Machine-learning estimates, not calculations

formula & space group & case & theory & result \\
\hline
zinc-blende GaP & - & Be at a Ga site next to C replacing a Ga atom & ML-predicted HSE06 & binding energy (positive if they attract) (between neutral defects) 1.98 eV \\
zinc-blende ZnTe & - & Si_Zn substitutional defect directly beside the Fe interstitial & ML-HSE06 & energy lowering upon pairing, Si_Zn(0) + Fe_i(0) → Si_Zn–Fe_i(0) 0.53 eV \\
zinc-blende GaAs & F-43m & 1NN complex of an interstitial Li atom with one Si atom in place of a host As atom & ML-predicted HSE06 & binding energy (positive if they attract) (Si_As(-1) + Li_i(+1) → Si_As–Li_i(0)) 0.37 eV \\
monoclinic ZrO2 & - & interstitial Co next to interstitial K & estimated HSE06 & binding energy (positive if they attract) (Co_i(+2) + K_i(+1) → Co_i–K_i(+3)) -0.25 eV \\
bulk 2H-WSe2 & - & nearest-neighbour pair of O at a site normally held by Se and the Te-on-Se substitution & ML-predicted HSE06 & energy gain upon O_Se(0) + Te_Se(0) → O_Se–Te_Se(0) 0.1 eV \\
4H-SiC & - & Pd on C's site next to interstitial Mn & ML-predicted HSE06 & charge-neutral pair binding energy 2.09 eV \\
β-Ga2O3 & - & N on the O sublattice in the first coordination shell of a single C interstitial & ML-predicted HSE06 & binding energy for E_F pinned at mid-gap 1.94 eV \\
crystalline InGaZnO4, with Ga and Zn ordered in rows & - & Ta on Ga's site next to interstitial Na & ML-HSE06 & binding energy (Fermi level at the conduction band's bottom) -0.56 eV \\
α-Al2O3 & - & nearest-neighbour configuration of the Ti_Al substitutional defect and a single P atom replacing O & estimated HSE06 & binding energy of the -2 complex -0.2 eV \\
zinc-blende GaSb & - & F atom at an interstitial site beside substitutional As on the Ga sublattice & surrogate HSE06 & binding energy (positive if they attract) (As_Ga(+2) + F_i(-1) → As_Ga–F_i(+1)) 0.62 eV \\
molybdenite (MoS2) & P63/mmc & P on S's site next to Si on Mo's site & ML-predicted HSE06 & energy released by the reaction P_S(-1) + Si_Mo(0) → P_S–Si_Mo(-1) 0.43 eV \\
C & Fd-3m & N at an interstitial site immediately neighbouring one C atom in an interstitial position & surrogate HSE06 & energy lowering upon pairing, C_i(0) + N_i(0) → C_i–N_i(0) 4.86 eV \\
2H-AlN & - & Ag on the Al sublattice as a nearest neighbour of Sc occupying one Al site & ML-predicted HSE06 & binding energy (positive if they attract) (between neutral defects) 0.15 eV \\
cubic Y2O3 & Ia-3 & Na substituting for Y paired with Ti replacing an Y atom & ML-predicted HSE06 & stabilization energy of the pair in Na_Y(0) + Ti_Y(+1) → Na_Y–Ti_Y(+1) 0.61 eV \\
monoclinic HfO2 & - & nearest-neighbour configuration of the Fe-on-Hf substitution and Fe substituting for Hf & surrogate HSE06 & binding energy for E_F pinned at the host's own trapped hole's level -0.13 eV \\
bixbyite In2O3 & - & nearest-neighbor pair of a Co atom at an interstitial site and Hf substituting for In & ML-HSE06 & binding energy (positive if they attract) (Hf_In(+1) + Co_i(+2) → Hf_In–Co_i(+3)) -0.82 eV \\
diamond cubic Si & Fd-3m & O on Si's site next to interstitial vanadium (V, which isn't a vacancy) & estimated DFT-HSE06 & binding energy of the complex (O$_{Si}^{0}$ + vanadium$_{i}^{+1}$ ⇌ (O$_{Si}$–vanadium$_{i}$)$^{+1}$, isolated defects minus complex) 2.06 eV \\
wurtzite GaN & - & Hf_Ga-N_i pair & surrogate HSE06 & binding energy (positive if they attract) (Hf_Ga(+1) + N_i(-1) → Hf_Ga–N_i(0)) 1.47 eV \\
h-BN & - & Mg on B's site next to P on N's site & estimated HSE06 & binding energy of the 0 complex 1.41 eV \\
antiferrodistortive SrTiO3 & - & nearest-neighbor pair of sodium in place of one strontium atom and substitutional copper on the titanium sublattice & ML-HSE06 & reaction energy gain for Cu_Ti(+1) + Na_Sr(-1) + h⁺ → Cu_Ti–Na_Sr(+1) 0.28 eV \\
cubic BAs & F-43m & nearest-neighbour configuration of the H interstitial and substitutional Hf on the B site & surrogate HSE06 & binding energy of the pair in charge state 0 1.09 eV \\
HfSiO4 & I41/amd & complex of Ga in place of one Si atom and substitutional Ti on the Si sublattice & estimated HSE06 & binding energy (positive if they attract) (Ga_Si(-1) + Ti_Si(-2) → Ga_Si–Ti_Si(-3)) -0.59 eV \\
β-Si3N4 & - & Na_Si-S_N pair & surrogate HSE06 & pair binding energy at total charge +1 1.84 eV \\
ZrSiO4 & I41/amd & F_O-W_Zr complex & ML-HSE06 & fixed-charge binding energy for F_O(+1) + W_Zr(+2) → F_O–W_Zr(+3) -0.57 eV \\
zinc-blende InP & F-43m & Sr in place of one In atom beside Ga at an In site & ML-HSE06 & binding energy (positive if they attract) (Fermi level at the valence band's top) 0.22 eV \\
α-quartz SiO2 & - & carbon at an oxygen site next to interstitial oxygen & ML-estimated HSE06 & complex binding energy for total charge +1 5.59 eV \\
A-type La2O3 & - & zinc substituting for lanthanum paired with a sodium interstitial & ML-predicted HSE06 & defect-pair binding energy for Zn_La(+1) + Na_i(+1) → Zn_La–Na_i(+2) 0.54 eV \\
zinc-blende CdTe & F-43m & Mg at a site normally held by Cd in the first coordination shell of a vacancy on the Cd sublattice & ML-HSE06 & energy released by the reaction Mg_Cd(0) + v_Cd(0) → Mg_Cd–v_Cd(0) 0.17 eV \\
anatase TiO2 & - & As on O's site next to interstitial Ni & estimated HSE06 & binding energy (positive if they attract) (As_O(-1) + Ni_i(0) → As_O–Ni_i(-1)) 0.46 eV \\
wurtzite ZnO & - & one Na atom in an interstitial position and an interstitial N atom on neighbouring sites & estimated HSE06 & binding energy of the +2 complex -0.22 eV \\
HfZrO4 & Pc & complex of one Be atom in place of a host Hf atom and the La_Hf substitutional defect at nearest-neighbour separation, an ordered alloy & ML-predicted HSE06 & binding energy when E_F lies at the host's own trapped hole's level 1.28 eV \\
rhombohedral perovskite LaAlO3 & - & complex of a F_O substitution and Nb on the La site & surrogate HSE06 & binding energy of the +1 complex 0.15 eV \\